The ML-estimated formation enthalpy of WC₆Ga₆ (room temperature) is 0.10 eV per atom. The ML-estimated formation enthalpy of EuLi₂F₄ (room temperature) is -3.6 eV per atom. The ML-estimated formation enthalpy of RbPd₁₃ (room temperature) is -0.03 eV per atom. The ML-estimated formation enthalpy of TiZr₁₀ (space group C2/m, No. 12) (room temperature) is -0.07 eV per atom. The ML-estimated formation enthalpy of F6FeSb (room temperature) is -2.5 eV per atom. The ML-estimated formation enthalpy of Pr₂Nb₃ (room temperature) is -0.33 eV per atom. The ML-estimated formation enthalpy of Ga₂Cr (room temperature) is -0.17 eV per atom. The ML-estimated formation enthalpy of HfBr (room temperature) is -1.2 eV per atom.